This document contains no calculations or measurements, only machine-learned estimates of what each named method would give. Some random noise has been added.

Note on the Nb (110)/HfO2 (-111) (baddeleyite type) interface after the addition of 3.4e14 N atoms per square centimetre (remark: not checked against measurements): film-substrate work of separation (including relaxation, with the impurity remaining on the surface where it is more stable) with ML-r²SCAN is 1.71 J/m^2.
Evaluating the dopant segregation energy for one B atom in place of a host Si atom at the interface between Pd (fcc) and Si (001) (remark: an idealized interface) with ML-r²SCAN gives -0.9 eV.
For the K (110)/TaN-terminated TaN (10-11) (tungsten carbide type) junction incorporating 1.33 ML of S (remark: this method has passed no lab check, and failed one on pairs that react), we find the ML-r2SCAN+rVV10 relaxed work of separation to be 1.77 J/m^2.
The ML-HSE prediction for the trapping energy (energy released when the neutral cluster binds one more neutral interstitial) of the complex formed when the Ni_i defect joins a vacant site bordered by four B in substitutional positions in diamond-cubic Ge is 1.5 eV.
